Learned estimates of DFT results for real and hypothetical materials:

Within ML-DFT-r2SCAN, the Na2Ga2GeS6(1 0 1) surface (#43) is found to have a γ_surf of 0.39 J m-2.

Within ML-DFT-r2SCAN, an amorphous SiO2–HfO2 dielectric stack incorporating a layer of Al–Ra–O with cation fractions of 75% Al and 25% Ra (remark: a learned potential made the glass; this method failed a lab check; the HfO2 is largely crystalline) is found to have a threshold voltage shift ΔVth of -0.332 V.

Within an ML model of a dielectric-dependent hybrid + spin-orbit coupling, the β-Al1.25In0.25Ga0.5O3–β-(AlxGa1−x)2O3 (x = 0.125) heterointerface, (010) orientation, at the in-plane lattice constant of β-Al0.25Ga1.75O3 (remark: this method failed a lab check) is found to have a conduction band step from β-Al1.25In0.25Ga0.5O3 to β-Al0.25Ga1.75O3 of -0.49 eV.

The (10-10) surface of La2NiPdP2 (P-6m2) was studied in ML-DFT-r2SCAN, where its work function equals 3.41 eV.

Within ML-DFT-r2SCAN, a-La–Al–P (43 at.% La, 16 at.% Al and 41 at.% P) (remark: a learned potential made the glass) is found to have a formation energy per atom of -1.15 eV atom⁻¹.

Within ML-r2SCAN+rVV10, Ca3MnO (#221) is found to have a predicted band gap of 0.00 eV.

Within ML-r2SCAN+rVV10, Hf(0001)/LiF(110) (remark: this method failed a lab check) is found to have an interfacial work of separation of 0.84 J m-2.

the Si1−xGex (x = 0.6875)–InxGa1−xP (x = 0.6875) heterointerface, (001) orientation, at the in-plane lattice constant of InP was studied in ML-HSE06 + spin-orbit coupling (remark: this method failed a lab check), where its valence band step from In0.6875Ga0.3125P to Si0.3125Ge0.6875 equals 0.76 eV.

Within ML-r2SCAN+rVV10, TlNbWO7 (P21/m) is found to have a G of 42.5 GPa.

Within ML-r2SCAN+rVV10, AgMg(110) on PbF2(111) (fluorite structure) (remark: this method failed a lab check) is found to have an interfacial work of separation of 0.90 J m-2.

Within ML-r2SCAN+rVV10 with HSE06 band edges, the Pt3Sn(111)–monolayer α-In2Se3 (octahedral In down) interface (remark: this method failed a lab check) is found to have an n-type Schottky barrier height of -0.31 eV.

Within an ML model of a dielectric-dependent hybrid + spin-orbit coupling, the LaxY1−xScO3 (x = 0.5)–SrTiO3 heterointerface, (001) orientation, at the in-plane lattice constant of PbSnO3 (remark: this method failed a lab check) is found to have a conduction band step from La0.5Y0.5ScO3 to SrTiO3 of -2.51 eV.

CaNi2H2 (I4/mmm) was studied in ML-DFT-r2SCAN, where its bulk modulus B equals 99 GPa.

Within ML-DFT-r2SCAN, the amorphous SiO2/HfO2 interface with 10.9×10¹⁴ beryllium atoms per cm² added as an oxide layer (remark: a learned potential made the glass; this method failed a lab check; the HfO2 is largely crystalline) is found to have a threshold voltage shift ΔVth of 0.054 V.

The Ge_Te–Te_Ge double antisite in Ga2GeTe (#122) (charge: 0) was studied in ML-r2SCAN+rVV10, where its formation energy of a pair of neighbouring anti-site defects equals 0.67 eV.

Hg(NO3)I (#62) was studied in ML-r2SCAN+rVV10, where its conduction-band effective mass equals 1.20 m₀.

V3Ni2Si (Fd-3m) was studied in an ML model of the bands' velocities (r2SCAN, with PBEsol's spin-orbit correction), where its plasma energy ħω_p (r2SCAN) equals 1.40 eV.

cubic RuS2(100) covered by orthorhombic SnWO4(010) was studied in ML-r2SCAN+rVV10 (remark: this method failed a lab check), where its interfacial work of separation equals 0.71 J m-2.

Eu2Ni2Hg (#65) was studied in ML-DFT-r2SCAN, where its G equals 24.9 GPa.

Within ML-DFT-HSE06, a-In–As–Se (39 at.% In, 13 at.% As and 48 at.% Se) (remark: a learned potential made the glass) is found to have a predicted electronic gap not counting tail states of 1.99 eV.

Within ML-r2SCAN+rVV10, a-Si0.701N0.299:H (33 at.% H, ρ = 1.960 g/cm³) (remark: a learned potential made the glass) is found to have a formation energy per atom of -0.27 eV atom⁻¹.

Within ML-DFT-r2SCAN, the Cd5Se4S(11-26) surface (#160) is found to have a γ_surf of 0.48 J m-2.

Fm-3m NdSe(100) on F-43m ZnTe(110) was studied in ML-r2SCAN+rVV10 (remark: this method failed a lab check), where its interfacial work of separation equals 0.71 J m-2.

Within ML-DFT-PBEsol, Ru2GaB (P3m1) is found to have a bulk modulus B of 245 GPa.

Ru(0001)/MoSi-terminated Mo3Si(001) was studied in ML-r2SCAN+rVV10 (remark: this method failed a lab check), where its interfacial work of separation equals 4.69 J m-2.

Within ML-HSE06 + spin-orbit coupling, InAs0.9375Sb0.0625/In0.0625Al0.9375P on GaAs(001) (remark: this method failed a lab check) is found to have a conduction band step from InAs0.9375Sb0.0625 to In0.0625Al0.9375P of 0.43 eV.

Within ML-DFT-r2SCAN, Ba2GeRh6Pb3 (#51) is found to have a G of 33.9 GPa.

a-Ge–Si–Se (23 at.% Ge, 20 at.% Si and 57 at.% Se) was studied in an ML model of a learned potential, where its dens. equals 3.80 g/cm³.

Within ML-r2SCAN+rVV10, the Ta2PtSe6 bilayer (remark: this method failed a lab check) is found to have a work of adhesion of 0.343 J m-2.

the Rb2Sn2O5(0 1 1) surface (#52) was studied in ML-DFT-r2SCAN, where its E_vac − E_VBM equals 4.31 eV.

Migration of the barium vacancy in BaSi2O2Sb2 (#60) (ion charge: 2, path: the easiest) was studied in ML-HSE06 on a learned potential's paths, where its barrier height for migration equals 1.06 eV.

Within ML-DFT-r2SCAN, LaNi2Ge2 (I4/mmm) is found to have an electron-phonon resistivity at 300 K of 32.2 μΩ·cm.